AgCoTaO4 [Imma], Ag migration by the vacancy mechanism, charge: 1, path: the easiest by ML-r2SCAN+U on a learned potential's paths -> Em 0.29 eV
Sn₂Lu₂S [P-1], interstitial lutetium (Luᵢ) diffusion, ion charge: 3, path: the easiest by ML-r2SCAN+rVV10 on a learned potential's paths -> Em 1.09 eV
BeCd₄Te₅ [I-4], interstitial cadmium (Cdᵢ) diffusion, ion charge: 1, path: the easiest by ML-HSE06 on a learned potential's paths -> Em 0.44 eV
Sn₄Sr₃CaO₁₂ [I4mm], oxygen vacancy hopping, ion charge: -2, path: the easiest by ML-HSE06 on a learned potential's paths -> Em 0.63 eV